Learned estimates of DFT results for possibly hypothetical materials (not simulated directly).

At the ML model of the study of adsorption in HSE06 (starting from r2SCAN's structures) level, a (10-12) slab of Zr2TiC3 (space group No. 164) shows an energy of chlorine adsorption with the Heyd–Scuseria–Ernzerhof (HSE06) functional of -1.06 eV.
According to ML-r2SCAN+rVV10, C18H16CdN14O2 (space group No. 2) has a compression modulus of 16.5 GPa.
According to ML-r²SCAN, a (201) slab of ReSi3Ge3W (space group No. 65) has an electron work function of 4.65 eV.
At the ML-r²SCAN level, a Vac_{In}[0] center in Ba2Cd6In (space group No. 164) (In-rich conditions) shows a formation enthalpy of 1.06 eV.
According to ML-r²SCAN, BeB4S7 (space group No. 167) has a high-frequency relative permittivity of 6.63.
According to ML-r2SCAN+rVV10, Cmcm CaAg(010) on I4/mmm Pt2Si(112) (remark: this method failed a lab check) has an ideal work of separation (W_sep) of 2.48 J m-2.
At the ML-r2SCAN, quasi-harmonic to first order level, Cd3BeTe4 (space group No. 121) shows a direction-averaged linear expansion coefficient α_L(300 K) computed with the r2SCAN functional of 7.3 10⁻⁶/K.
According to ML-r²SCAN, Ti6SrZn (space group No. 139) has a Drude plasma frequency of 1.99 eV.